Read every value below as a machine-learned estimate of what the stated method would give, not as a calculation or measurement. Some random noise has been added.

We report the surrogate HSE06 Eb (energy cost of separating the pair) for neutral defects for a Ga vacancy next to substitutional Ta on the In site in CuAu-type InGaAs₂ (chemically ordered alloy) as 1.4 eV.
The surrogate r2SCAN value of the work of separation for Ir(111) on In2O3(0001) (corundum type) with 12.7 atoms of O per square nanometre between them (remark: not checked against measurements) is 0.44 J/m^2.
The value we adopt for the surrogate r2SCAN+rVV10 separation energy per unit area (after relaxation, impurity kept on the side that minimizes the energy) of the Cu(111)/Ta-ended ε-Fe2N-type Ta2N(0001) interface after the addition of 0.62 ML of O (remark: this method has passed no lab check, and failed one on pairs that react) is 0.9 J/m^2.
Evaluating the binding energy (positive if they attract) (between neutral defects) for a nearest-neighbor Ga<sub>N</sub>–Ca<sub>N</sub> pair in sinoite (disilicon dinitride oxide) with surrogate HSE06 gives 1.74 eV.
Within surrogate HSE06, the binding energy of the complex (neutral pair from neutral constituents, positive if bound) for Pt on Cd's site next to interstitial Ta in zinc-blende CdTe (F-43m) comes to about 2.3 eV.
